Machine-learning estimates, not calculations

Fd-3m LiZn(110) on Pm-3m LiTl(100)
functional: ML-r2SCAN+rVV10
work of separation: 1.4 J/m²

Fm-3m Pt(111) on R-3c InBO3(10-11)
functional: ML-r2SCAN+rVV10
remark: this method failed a lab check: work of separation
work of separation: 1.2 J/m²

CuAu (110)/ditungsten carbide (101) interface
functional: ML-r2SCAN+rVV10
work of separation: 3.7 J/m²

niobium-tin (110)/V2B3 (010) interface
functional: ML-r2SCAN+rVV10
work of separation: 5.1 J/m²

hafnium dihydride (101)/strontium disulfide (112) interface
functional: ML-r2SCAN+rVV10
remark: this method failed a lab check: work of separation
work of separation: 1.3 J/m²

aluminum niobate (110)/potassium triselenide (100) interface
functional: ML-r2SCAN+rVV10
work of separation: 0.8 J/m²

P6322 Ni3N(10-11) on P63/mmc NbSe2(0001)
functional: ML-r2SCAN+rVV10
work of separation: 2.3 J/m²

Fd-3m LaNi2(100) on Pm-3m TmIn3(100)
functional: ML-r2SCAN+rVV10
work of separation: 2.5 J/m²

Y6WO12 (01-12)/sodium fluoride (100) interface
functional: ML-r2SCAN+rVV10
work of separation: 0.7 J/m²

P63/mmc Nb2GaC(0001) on I41/amd Sn(101)
functional: ML-r2SCAN+rVV10
work of separation: 3.3 J/m²

tungsten disilicide (001)/lead selenide (110) interface
functional: ML-r2SCAN+rVV10
remark: this method failed a lab check: work of separation
work of separation: 1.3 J/m²

PtSb (10-10)/lanthanum scandate (001) interface
functional: ML-r2SCAN+rVV10
remark: this method failed a lab check: work of separation
work of separation: 0.8 J/m²

Pm-3m LaZn(111) on P63/mmc Al5C3N(0001)
functional: ML-r2SCAN+rVV10
remark: this method failed a lab check: work of separation
work of separation: 1.4 J/m²

I4/mmm NbGa3(101) on P6/mmm BaAg5(11-21)
functional: ML-r2SCAN+rVV10
work of separation: 2 J/m²

Fm-3m SrCl2(111) on Pm-3m CsPbBr3(100)
functional: ML-r2SCAN+rVV10
work of separation: 0.3 J/m²

yttrium (0001)/pentatungsten trisilicide (101) stack
functional: ML-r2SCAN+rVV10
remark: this method has passed no lab check, and failed one on pairs that react
work of separation: 3.5 J/m²

MgCu2 (100)/rubidium hexachlorotellurate (100) interface
functional: ML-r2SCAN+rVV10
remark: this method failed a lab check: work of separation
work of separation: 0.4 J/m²

zirconium (10-10)/SrHg (100) interface
functional: ML-r2SCAN+rVV10
work of separation: 2.2 J/m²

magnesium germanide (110)/cubic carbon (111) interface
functional: ML-r2SCAN+rVV10
work of separation: 3 J/m²

SrHg (100)/nickel monoaluminide (110) interface
functional: ML-r2SCAN+rVV10
work of separation: 1.9 J/m²

cobalt aluminide (110)/Si-terminated trimolybdenum silicide (110) stack
functional: ML-r2SCAN+rVV10
remark: this method has passed no lab check, and failed one on pairs that react
work of separation: 3.7 J/m²

R-3m MoB2(10-14) on P4/mmm TiAl(110)
functional: ML-r2SCAN+rVV10
work of separation: 3.5 J/m²

rubidium selenide (110)/NdRhO3 (001) interface
functional: ML-r2SCAN+rVV10
work of separation: 1.1 J/m²

copper (001)/yttrium oxide (110) stack
functional: ML-r2SCAN+rVV10
remark: this method failed a lab check: a work of adhesion's change between two substrates
work of separation: 1.2 J/m²